1. trigonal Hf₂N₂S (0001) on an orthorhombic Na₂S₅ (110) substrate: ML-r²SCAN+rVV10 (remark: this method failed a lab check) work of separation 0.43 J m⁻²
2. P63/mmc Cr2AlC(0001) on Fm-3m CaS(100): ML-r²SCAN+rVV10 (remark: this method failed a lab check) work of separation 1.41 J m⁻²
3. hexagonal LaBr₃ (101̄1) on an orthorhombic Ta₃S₂ (010) substrate: ML-r²SCAN+rVV10 (remark: this method failed a lab check) work of separation 0.25 J m⁻²
4. face-centered cubic Ag (100) on a monoclinic LaNbO₄ (110) substrate: ML-r²SCAN+rVV10 (remark: this method failed a lab check) work of separation 0.64 J m⁻²
5. cubic HfC (100) on a rhombohedral NiS (112̄0) substrate: ML-r²SCAN+rVV10 (remark: this method failed a lab check) work of separation 1.57 J m⁻²
6. I41/a SrWO4(001) on P42/mnm RuIn3(001): ML-r²SCAN+rVV10 (remark: this method failed a lab check) work of separation 0.53 J m⁻²
7. orthorhombic PtGe (101) on a 1T-PtTe₂ (0001) substrate: ML-r²SCAN+rVV10 (remark: this method failed a lab check) work of separation 1.13 J m⁻²
8. tetragonal FePt (101) on a tetragonal BaWO₄ (101) substrate, coincidence cell 2: ML-r²SCAN+rVV10 (remark: this method failed a lab check) work of separation 0.67 J m⁻²
9. orthorhombic NiSi (111) on a hexagonal MgB₂ (0001) substrate: ML-r²SCAN+rVV10 (remark: this method failed a lab check) work of separation 4.06 J m⁻²
10. tetragonal V₈N (100) on an orthorhombic Ba₂PdF₆ (100) substrate: ML-r²SCAN+rVV10 (remark: this method failed a lab check) work of separation 2.40 J m⁻²
11. α-MoGe₂ (001) on a hexagonal NbN (101̄0) substrate: ML-r²SCAN+rVV10 (remark: this method failed a lab check) work of separation 2.40 J m⁻²
12. cubic K₂Se (110) on a monoclinic Cu₂SnS₃ (010) substrate: ML-r²SCAN+rVV10 (remark: this method failed a lab check) work of separation 0.74 J m⁻²
13. hexagonal Ti (0001) on a cubic K₂Se (110) substrate: ML-r²SCAN+rVV10 (remark: this method failed a lab check) work of separation 1.15 J m⁻²
14. cubic BaO (100) on a trigonal SrGeTeO₆ (0001) substrate: ML-r²SCAN+rVV10 (remark: this method failed a lab check) work of separation 0.81 J m⁻²
15. P63/mmc Co(0001) on P21/c SrBiO3(10-1): ML-r²SCAN+rVV10 (remark: this method failed a lab check) work of separation 2.31 J m⁻²
16. R-3m KBiS2(10-11) on C2/c Ta2O5(111): ML-r²SCAN+rVV10 (remark: this method failed a lab check) work of separation 0.68 J m⁻²
17. Fddd RuAl2(001) on I4/mcm Nb5Si3(110): ML-r²SCAN+rVV10 (remark: this method failed a lab check) work of separation 3.92 J m⁻²
18. monoclinic As₂S₃ (010) on a tetragonal Cu₂S (100) substrate: ML-r²SCAN+rVV10 (remark: this method failed a lab check) work of separation 0.43 J m⁻²
19. 4H SiC (101̄0) on a hexagonal MoSe₂ (0001) substrate: ML-r²SCAN+rVV10 (remark: this method failed a lab check) work of separation 0.51 J m⁻²
20. P-3m1 SnS2(0001) on R-3m CuAlO2(01-12): ML-r²SCAN+rVV10 (remark: this method failed a lab check) work of separation 0.43 J m⁻²
21. C2/c Bi2Se3O10(11-1) on P42/nmc HfO2(101): ML-r²SCAN+rVV10 (remark: this method failed a lab check) work of separation 0.82 J m⁻²
22. Fd-3m TiW(110) [bcc (110)] on F-43m GaP(110): ML-r²SCAN+rVV10 (remark: this method failed a lab check) work of separation 3.24 J m⁻²
23. monoclinic TaSe₃ (001) on a cubic AlAs (110) substrate: ML-r²SCAN+rVV10 (remark: this method failed a lab check) work of separation 0.39 J m⁻²
24. TaN (101̄0) [P6̄m2] on a monoclinic CuAl (101̄) substrate: ML-r²SCAN+rVV10 (remark: this method failed a lab check) work of separation 2.07 J m⁻²